ML-r2SCAN gives the (100) surface of Fe4Co3Ir9 (space group P-42m) a γ_surf of 2.65 J/m².